# Neural-network predictions

Crystal & Space group & Functional & Remark & Result \\
\hline
AuPb$_{2}$/GaAs (100) Schottky contact & - & ML-r2SCAN with HSE06 band edges & this method failed a lab check & Φ$_{Bn}$ 0.84 eV \\
WFe$_{2}$Ra$_{3}$O$_{9}$ & Pm, No. 6 & ML-r2SCAN+U & - & effective mass of electrons 3.3 m_e \\
60TiO$_{2}$-17.6Bi$_{2}$O$_{3}$-22.4GeO$_{2}$ glass (mol%) & - & ML-DFT-r2SCAN & a learned potential made the glass & static dielectric constant ε$_{0}$ 23.9 \\
Ir (001) deposited on KMgF$_{3}$ (110) (cubic perovskite structure) & - & ML-r2SCAN+rVV10 & this method failed a lab check & W$_{sep}$ 0.69 J/m2 \\